Machine-learning estimates, not calculations

Q: What does estimated r²SCAN+rVV10 give for a Ni (111)/Bi2Te2Se (0001) junction (remark: this method failed a lab check: work of separation)?
A: The interfacial work of separation is 1.46 J/m^2.

Q: What does estimated r²SCAN+rVV10 give for an Au (100)/NbGe2 (10-11) junction?
A: The interfacial work of separation is 2.55 J/m^2.

Task: estimate the estimated r²SCAN+rVV10 result for a ZrPtGe (001)/HfH2 (101) junction.
Answer: interfacial work of separation 2.65 J/m^2

Task: estimate the estimated r²SCAN+rVV10 result for a Ru (10-11)/Si2N2O (100) junction (remark: this method failed a lab check: work of separation).
Answer: interfacial work of separation 2.78 J/m^2

Task: estimate the estimated r²SCAN+rVV10 result for a MnAl (001)/Y2MoO6 (100) junction (remark: this method failed a lab check: work of separation).
Answer: interfacial work of separation 2.08 J/m^2

Q: What does estimated r²SCAN+rVV10 give for a SrNbO3 (010)/SrMg2Sb2 (0001) junction (remark: this method failed a lab check: work of separation)?
A: The interfacial work of separation is 1.36 J/m^2.

Q: What does estimated r²SCAN+rVV10 give for a V3B4 (110)/Hf2Si (001) junction?
A: The interfacial work of separation is 4.35 J/m^2.

Task: estimate the estimated r²SCAN+rVV10 result for a Ni (110)/FeAl6 (001) junction.
Answer: interfacial work of separation 4.49 J/m^2

Q: What does estimated r²SCAN+rVV10 give for Ag (111)/ZnO (11−20) (remark: this method failed a lab check: a work of adhesion's change between two substrates)?
A: The interfacial work of separation is 1.02 J/m^2.

Q: What does estimated r²SCAN+rVV10 give for a PbS (111)/GaAs (111)A junction?
A: The interfacial work of separation is 0.54 J/m^2.

Q: What does estimated r²SCAN+rVV10 give for F-43m ZnSe(111)B on P6322 BaAl2O4(0001)?
A: The interfacial work of separation is 1.21 J/m^2.

Task: estimate the estimated r²SCAN+rVV10 result for Ce (001)/Li-terminated LiAlO2 (101) (remark: this method failed a lab check: a work of adhesion's change between two substrates).
Answer: interfacial work of separation 1.05 J/m^2

Task: estimate the estimated r²SCAN+rVV10 result for a MgO (100)/Ca2GeO4 (100) junction.
Answer: interfacial work of separation 0.63 J/m^2

Q: What does estimated r²SCAN+rVV10 give for a Bi2Ir2O7 (111)/TiAl (101) junction?
A: The interfacial work of separation is 4.23 J/m^2.

Task: estimate the estimated r²SCAN+rVV10 result for a Ni2B (211)/tetragonal MoO2 (100) junction.
Answer: interfacial work of separation 1.45 J/m^2

Q: What does estimated r²SCAN+rVV10 give for Pd(001) on YAlO3(010) (orthorhombic perovskite structure) (remark: this method failed a lab check: a work of adhesion's change between two substrates)?
A: The interfacial work of separation is 2.06 J/m^2.